Estimated by a model fitted to DFT

P-3m1 PdTe2(0001) on P-3m1 MgCl2(0001) by estimated r2SCAN+rVV10 (remark: this method failed a lab check: work of separation) -> ideal work of separation 0.17 J/m^2
IrO₂ (101) (P4₂/mnm)/BaSiO₃ (001) (P2₁2₁2₁) by estimated r2SCAN+rVV10 (remark: this method failed a lab check: work of separation) -> ideal work of separation 1.26 J/m^2